C10H10O2 in P-1, #2 by ML-r2SCAN+rVV10 shifted to the HSE06 gap -> refractive index at 589 nm (along c) 1.83
Dy2MnIn2Pt3O14 in R-3m, #166 by ML-r2SCAN+rVV10 shifted to the HSE06 gap -> refractive index at 589 nm (along c) 2.46